Machine-learning estimates, not calculations

TeO2(101) grown on BaMg2Bi2(10-11) was studied in ML-r2SCAN+rVV10, where its work of interfacial separation equals 0.89 J m-2. Within ML-r2SCAN+rVV10, AlB2(0001) grown on Pd7Se4(110) is found to have a work of interfacial separation of 3.26 J m-2. Within ML-r2SCAN+rVV10, Ti(10-10) grown on Sc2Si2O7(110) (remark: this method failed a lab check: work of separation) is found to have a work of interfacial separation of 1.92 J m-2. Within ML-r2SCAN+rVV10, AlInN2(010) [wurtzite (10-10)] grown on RbAgO(110) is found to have a work of interfacial separation of 1.12 J m-2.